Predictions of a model fitted to DFT for real and hypothetical materials.

ML-DFT (r2SCAN) predicts that Zr2CoIrAs2 [Pm, #6] has a mean electron effective mass of 1.9 electron masses.

ML-DFT (r2SCAN) gives LuBi3O6 [Pc, #7] a mean electron effective mass of 0.8 electron masses.

ML-r2SCAN+U gives LaCrSeO6 [P-31c, #163] a mean electron effective mass of 1.9 electron masses.

ML-DFT (r2SCAN) gives RbCd(OCN)3 [Pnma, #62] a mean electron effective mass of 1.8 electron masses.

ML-r2SCAN+U gives KBa4Mo3F20 [Ama2] a mean electron effective mass of 24 electron masses.

ML-r2SCAN+rVV10 gives RaSrMgP2 [Cmc2_1, #36] a mean electron effective mass of 0.4 electron masses.

ML-DFT (r2SCAN) predicts that Na2SiN2 [C2/m, #12] has a mean electron effective mass of 0.4 electron masses.

ML-DFT (r2SCAN) predicts that Li8Fe2AsH7N6 [P-42_1m, #113] has a mean electron effective mass of 3 electron masses.

ML-r2SCAN+rVV10 predicts that Tl17H10Br2Cl2O5 [P-1] has a mean electron effective mass of 0.6 electron masses.

ML-DFT (r2SCAN) predicts that Ba3CuPtO6 [C2/c] has a mean electron effective mass of 16 electron masses.

ML-r2SCAN+U predicts that Sr2ScMoO6 [P-1] has a mean electron effective mass of 0.9 electron masses.

ML-r2SCAN+rVV10 predicts that TlCu2IBr2 [P2_1/m, #11] has a mean electron effective mass of 0.5 electron masses.

ML-r2SCAN+rVV10 gives Cs8Ba7Na8SrTe16 [Cmme, #67] a mean electron effective mass of 0.5 electron masses.

ML-DFT (r2SCAN) gives Cu2YNpO6 [P-43n, #218] a mean electron effective mass of 4 electron masses.

ML-DFT (r2SCAN) gives Cs2LiSnBH10 [P1] a mean electron effective mass of 0.8 electron masses.

ML-DFT (r2SCAN) gives Cs2AsF6 [I4/mmm, #139] a mean electron effective mass of 7 electron masses.

ML-DFT (r2SCAN) predicts that La3TcO6 [R-3, #148] has a mean electron effective mass of 13 electron masses.

ML-r2SCAN+rVV10 predicts that CdC2H3AsO3·H2O [Pmn2_1, #31] has a mean electron effective mass of 1.4 electron masses.

ML-DFT (r2SCAN) predicts that Sc2SeO6 [P42/mnm] has a mean electron effective mass of 0.8 electron masses.

ML-r2SCAN+rVV10 predicts that magnesium fluoride (MgF2) [P4_2/mnm, #136] has a mean electron effective mass of 0.5 electron masses.

ML-r2SCAN+U predicts that Mg2Be4Tc3Pt3O18 [P-1, #2] has a mean electron effective mass of 4 electron masses.

ML-r2SCAN+rVV10 gives Li8NpS6 [Pmm2, #25] a mean electron effective mass of 12 electron masses.

ML-DFT (r2SCAN) predicts that SrCa2PtO5 [Immm, #71] has a mean electron effective mass of 0.6 electron masses.

ML-r2SCAN+U+rVV10 predicts that TlMnKCl4 [P2_1/m, #11] has a mean electron effective mass of 1.2 electron masses.

ML-r2SCAN, without spin-orbit coupling, over all directions predicts that NaSr2Cd5As5 [R3m, #160] has a mean electron effective mass of 0.07 electron masses.

ML-r2SCAN+U gives Na2Ge(SeO4)2·2H2O [P-1] a mean electron effective mass of 0.5 electron masses.

ML-DFT (r2SCAN) gives Rb2H2Si2O6·2H2O [P2_1/c, #14] a mean electron effective mass of 0.5 electron masses.

ML-r2SCAN+rVV10 predicts that Ta3TeBr7 [Cm, #8] has a mean electron effective mass of 2.4 electron masses.

ML-DFT (r2SCAN) gives RbTlFeI6 [P212121] a mean electron effective mass of 5 electron masses.

ML-r2SCAN+rVV10 predicts that CsRb3Br4 [P-1, #2] has a mean electron effective mass of 0.4 electron masses.

ML-DFT (r2SCAN) gives Th2MgIn2N4O [Cccm] a mean electron effective mass of 0.6 electron masses.

ML-DFT (r2SCAN) gives RbLiHgF4 [P2_1/m, #11] a mean electron effective mass of 0.8 electron masses.